Estimates, from a fitted model

For each compound: ML-estimated energy gap [eV]; ML-estimated formation enthalpy [eV atom⁻¹]; ML-estimated Debye temperature [K]; ML-estimated volume per atom [Å³ per atom]
Se3 Sn1 Sr1: 1.3, -1.18, 206, 27
HfS1.24Te0.76: 0.9, -1.49, 199, 25
Cs1.6K0.4ZnGe3S8: 3.3, -0.87, 208, 27
Dy2 Ge3 K2 O10: 4.8, -2.64, 396, 14.9
Ba1.9Sr0.1AsSbO5 (P21, monoclinic): 2.9, -2.33, 259, 18.5
BiS0.46Se0.54I: 1.3, -0.38, 131, 31
RbCe2O3H: 2.1, -2.77, 300, 17.1
Cl1 Zn1: 4.1, -1.16, 183, 24
Na0.95K0.05SnAs: 0.70, -0.38, 229, 27
O0.8N0.2: 4.2, 0.02, 209, 13.7
Ag1 Cs1 Hg1 S4 Si1: 2.4, -0.74, 178, 26
K3Ta2BiS11: 1.8, -0.93, 190, 26
Ca2Cd0.9Ni0.1TeO6: 3.8, -2.26, 443, 12.6
Cr2CdTe0.5Se3.5: 1.1, -0.70, 226, 23
Br4 O1 W1: 1.9, -0.96, 132, 27
Cs9 Eu1 In3 Mn2 P8: 1.0, -0.62, 156, 34
Na2CuAs0.4P0.6S3: 2.3, -0.80, 268, 21
Li3 Nb1 S4: 3.1, -1.30, 274, 21
Ag2 Ge1 Sr1 Te4: 0.8, -0.55, 150, 30
Ba1 O10 Pr2 Si3: 6.2, -3.49, 410, 13.9
K0.96H0.04AuI4O12 (P1, triclinic): 2.7, -0.45, 202, 16.1
Cs0.88Rb0.12LaGeS4: 3.5, -1.54, 197, 28
Rb4Ag2.4Au0.6Bi9S17: 1.1, -0.53, 185, 27
Ba0.66Sr0.34Si2: 1.2, -0.46, 326, 25
NiO2 (Pa-3): 0.69, -0.77, 579, 9.0
Ge2 P6 Sr5 (Pbam, orthorhombic): 1.2, -1.00, 311, 26
Br9 Ga2 P1 Se2 Sn2: 2.6, -0.76, 137, 31
GaAs0.4N0.6 (F-43m, cubic): 1.3, -0.41, 450, 15.3
La7Bi3O15: 3.1, -2.95, 291, 17.4
Eu1 O8 V2 Y1: 3.2, -3.13, 416, 13.7
La2.7Pr0.3AsS5Br2: 2.8, -1.90, 239, 26
W0.97Nd0.03O3: 2.8, -2.21, 363, 13.9